These calculated values have been blurred a little, so none is exact.

Using approximate HSE06, we find that the binding energy of the complex (v_{Zn}^- + v_{Zn}^- -> (v_{Zn}-v_{Zn})^2-, positive = bound) for a vacancy–vacancy defect pair (v_{Zn}–v_{Zn}) in zinc selenide ZnSe (remark: v_Zn–v_Zn can rearrange into a lower defect) is 0.85 eV.
Approximate HSE06 predicts the metastable (2-/-) CTL above the VBM for a carbon–silicon defect pair (C_{N}–Si_{B}) in hexagonal BN (remark: C_N–Si_B(-2) may not be converged) to be about 4.4 eV.
For C in place of Ge at the interface of GaAs on Ge(001) (1.55×10¹⁴ per cm²), the approximate HSE06 impurity energy at the interface relative to the Ge interior is about -0.32 eV.
Density functional theory with approximate HSE06 (Ansatz, unrelaxed, k points: 2) puts the segregation energy relative to the bulk for the boron dopant replacing silicon at site 2 of atomic plane 3 (coordinated by 4 Si) at the interface between silicon and amorphous Ti0.50Si0.50, sample 16 at about -0.58 eV.
For a nitrogen–tantalum defect pair (N_{O}–Ta_{Hf}) in ferroelectric orthorhombic HfO2 (remark: some electrons of N_O–Ta_Hf(-6) may be the host's own; N_O–Ta_Hf(-6) may not be converged; some electrons of Ta_Hf(-5) may be the host's own; Ta_Hf(-5) may not be converged), the approximate r2SCAN binding energy of the complex (N_{O}^- + Ta_{Hf}^5- -> (N_{O}-Ta_{Hf})^6-, positive = bound) is about -0.60 eV.
At the approximate HSE06 level, the binding energy of the complex (neutral defects, positive = bound) for Cd on In's site next to Sn on In's site in zinc-blende InP (F-43m) is about 1.3 eV.
